Estimated by a model fitted to DFT

hexagonal Tc(0001)/tetragonal Ni$_{2}$B(101) interface | ML-estimated r2SCAN+rVV10 | work of separation 4.9 J/m²
orthorhombic Co$_{2}$Si(001)/TiO$_{2}$(101) (P4$_{2}$/mnm) interface | ML-estimated r2SCAN+rVV10 (remark: this method failed a lab check: work of separation) | work of separation 1.7 J/m²
cubic Al(100)/trigonal SnS$_{2}$(0001) interface | ML-estimated r2SCAN+rVV10 (remark: this method failed a lab check: work of separation) | work of separation 1.6 J/m²
Pm-3m Ni3Ge(100) on P-3m1 PtTe2(0001) | ML-estimated r2SCAN+rVV10 | work of separation 2.5 J/m²
trigonal SrMg$_{2}$Sb$_{2}$(0001)/rhombohedral RbErS$_{2}$(0001) interface | ML-estimated r2SCAN+rVV10 | work of separation 0.2 J/m²
V(110)/rock salt-structured KCl(001) interface | ML-estimated r2SCAN+rVV10 (remark: this method failed a lab check: a work of adhesion's change between two substrates) | work of separation 0.4 J/m²
orthorhombic Ti$_{3}$B$_{4}$(001)/orthorhombic ZrGe(110) interface | ML-estimated r2SCAN+rVV10 | work of separation 2.6 J/m²
orthorhombic Hf$_{3}$AlN(001)/cubic Pd$_{3}$Sn(100) interface | ML-estimated r2SCAN+rVV10 | work of separation 4.6 J/m²
cubic TaN(100)/cubic BaNbO$_{3}$(100) interface | ML-estimated r2SCAN+rVV10 | work of separation 1.7 J/m²
I4/mcm Zr2Ni(101) on I4/mmm In(101) | ML-estimated r2SCAN+rVV10 | work of separation 2.7 J/m²
hexagonal Ru(0001)/cubic ZnTe(110) interface | ML-estimated r2SCAN+rVV10 (remark: this method failed a lab check: work of separation) | work of separation 1.9 J/m²
cubic SmRh(100)/hexagonal Zr$_{2}$InN(0001) interface | ML-estimated r2SCAN+rVV10 | work of separation 4.4 J/m²